Surrogate-model predictions for real and hypothetical materials

According to ML-HSE06+D3, MgAuBi (F-43m) has an estimated E_gap of 0.00 eV.